AlO₇TaW [No. 186] by ML-r²SCAN+rVV10 -> shear modulus of elasticity 52 GPa
BaGe₂ [No. 164] by ML-r²SCAN+rVV10 -> bulk elastic modulus 49.9 GPa